Values estimated by a neural network for materials that may not exist.

Calculations on Gd5Au2Sb (C2/m) with ML-DFT-r2SCAN yield an ω_p of 1.97 eV.